Estimated by a model fitted to DFT

We ran surrogate r²SCAN+rVV10 on the gadolinium scandate (100)/cadmium telluride (110) interface and found that its work of separation is 0.45 J/m².
We ran surrogate r²SCAN+rVV10 on the nickel disilicide (111)/lithium bromide (100) interface (remark: this method failed a lab check: work of separation) and found that its work of separation is 0.28 J/m².
When the YIr$_2$(100)/hafnium monosilicide (210) interface is calculated with surrogate r²SCAN+rVV10, the work of separation is 3.77 J/m².
When I-42d AgInTe2(110) on F-43m ScPdSb(110) is calculated with surrogate r²SCAN+rVV10, the work of separation is 1.6 J/m².
We ran surrogate r²SCAN+rVV10 on the iridium oxide (100)/magnesium antimonide (10$\bar{1}$1) interface (remark: this method failed a lab check: work of separation) and found that its work of separation is 2.24 J/m².
We ran surrogate r²SCAN+rVV10 on P-6m2 MoP(10-10) on I41/a CaMoO4(112) (remark: this method failed a lab check: work of separation) and found that its work of separation is 0.53 J/m².
When the ruthenium diboride (110)/silver(100) interface is calculated with surrogate r²SCAN+rVV10, the work of separation is 2.55 J/m².
We ran surrogate r²SCAN+rVV10 on the lutetium(0001)/SrHg(100) interface and found that its work of separation is 2.16 J/m².
When the LiAlGe(110)/ZrCoBi(110) interface is calculated with surrogate r²SCAN+rVV10, the work of separation is 2.34 J/m².
When lead(111) on an osmium diboride (210) (ruthenium diboride type) substrate is calculated with surrogate r²SCAN+rVV10 (remark: this method has passed no lab check, and failed one on pairs that react), the work of separation is 1.53 J/m².
We ran surrogate r²SCAN+rVV10 on the platinum(111)/gold(100) interface and found that its work of separation is 3.16 J/m².
We ran surrogate r²SCAN+rVV10 on the MgAg(100)/ZrRu(111) interface and found that its work of separation is 3 J/m².
We ran surrogate r²SCAN+rVV10 on the strontium chloride (111)/indium fluoride (0001) interface and found that its work of separation is 0.51 J/m².
When the strontium(10$\bar{1}$0)/bismuth oxytelluride (112) interface is calculated with surrogate r²SCAN+rVV10 (remark: this method failed a lab check: work of separation), the work of separation is 2.04 J/m².
When Pm-3n V3Ge(110) on Im-3m W(110) is calculated with surrogate r²SCAN+rVV10, the work of separation is 5.8 J/m².
We ran surrogate r²SCAN+rVV10 on the copper gallium sulfide (101)/AlInAs$_2$(100) [zincblende (110)] interface and found that its work of separation is 0.9 J/m².
When the molybdenum phosphide (10$\bar{1}$0)/pentavanadium trisilicide (110) interface is calculated with surrogate r²SCAN+rVV10, the work of separation is 4.22 J/m².
When Imm2 Cu2SnTe3(010) on P4/nmm ZrS(001) is calculated with surrogate r²SCAN+rVV10, the work of separation is 0.49 J/m².
When the rhodium(111)/NbIr(101) interface is calculated with surrogate r²SCAN+rVV10, the work of separation is 5.09 J/m².
When the aluminum(100)/platinum digermanide (110) interface is calculated with surrogate r²SCAN+rVV10, the work of separation is 1.63 J/m².
We ran surrogate r²SCAN+rVV10 on the lanthanum hafnate (110)/MgTe$_2$O$_5$(001) interface and found that its work of separation is 0.8 J/m².
When the Ti$_2$Se(100)/PdCoO$_2$(01$\bar{1}$2) interface is calculated with surrogate r²SCAN+rVV10, the work of separation is 3.03 J/m².
When the palladium monogermanide (101)/dicobalt silicide (101) interface is calculated with surrogate r²SCAN+rVV10, the work of separation is 4.11 J/m².
When titanium aluminide (101) on a B-terminated ditungsten boride (001) (CuAl2 type) substrate is calculated with surrogate r²SCAN+rVV10 (remark: this method has passed no lab check, and failed one on pairs that react), the work of separation is 4.37 J/m².
We ran surrogate r²SCAN+rVV10 on niobium(110) on a lithium metasilicate (100) (lithium metasilicate type) substrate (remark: this method failed a lab check: a work of adhesion's change between two substrates) and found that its work of separation is 0.74 J/m².
We ran surrogate r²SCAN+rVV10 on the tungsten carbide (10$\bar{1}$0)/hexagonal cadmium sulfide (10$\bar{1}$0) interface (remark: this method failed a lab check: work of separation) and found that its work of separation is 1.09 J/m².
We ran surrogate r²SCAN+rVV10 on the LaRh(010)/tantalum disilicide (0001) interface and found that its work of separation is 2.71 J/m².
We ran surrogate r²SCAN+rVV10 on C2/m TaSb2(10-1) on Fddd TiSi2(111) and found that its work of separation is 1.28 J/m².
We ran surrogate r²SCAN+rVV10 on the nickel monoboride (010)/trimolybdenum silicide (110) interface and found that its work of separation is 3.93 J/m².
When the AuSn$_4$(001)/tungsten diselenide (0001) interface is calculated with surrogate r²SCAN+rVV10 (remark: this method failed a lab check: work of separation), the work of separation is 0.38 J/m².
We ran surrogate r²SCAN+rVV10 on the ErMg(111)/NbPd$_3$(001) interface and found that its work of separation is 3.63 J/m².
When yttrium(0001) on a molybdenum diboride (10$\bar{1}$4) (rhombohedral molybdenum diboride type) substrate is calculated with surrogate r²SCAN+rVV10 (remark: this method has passed no lab check, and failed one on pairs that react), the work of separation is 3.62 J/m².